Machine-learning estimates (not simulated directly):

ML-r²SCAN gives the (10$\bar{1}$2) KCu$_2$ surface in P6$_3$/mmc, hexagonal a work function of 2.3 eV.
ML-r²SCAN predicts that the (101) surface of Mn3C2 in Fddd has a work function of 4.2 eV.
ML-r²SCAN predicts that the (1$\bar{2}$1) Pt$_{13}$Al$_2$ surface in P$\bar{1}$, triclinic has a work function of 5.5 eV.
ML-r²SCAN gives the (11-20) surface of Ca16Mg7Ni3As3Ir2 in P3m1 a work function of 2.8 eV.
ML-r²SCAN predicts that the (11-20) surface of NaCu3B in P6/mmm has a work function of 3.6 eV.
ML-r²SCAN gives the (013) In$_3$Ga$_4$Sn$_4$ surface in Amm2, orthorhombic a work function of 4.1 eV.
ML-r²SCAN gives the (11-24) surface of LaPt3Be2 in P6/mmm a work function of 3.8 eV.
ML-r²SCAN predicts that the (101) CaAlSn surface in P4$_2$/mmc, tetragonal has a work function of 3.3 eV.
ML-r²SCAN+rVV10 predicts that the (021) surface of PaZr2 in Cmcm has a work function of 3.7 eV.
ML-r²SCAN predicts that the (121) Ta$_3$Co$_4$Ge$_2$Si$_2$ surface in Immm, orthorhombic has a work function of 4.6 eV.
ML-r²SCAN predicts that the (113) CaGe surface in Cmcm, orthorhombic has a work function of 3.4 eV.
ML-r²SCAN predicts that the (001) Y$_4$ThN$_5$ surface in I4/m, tetragonal has a work function of 1.6 eV.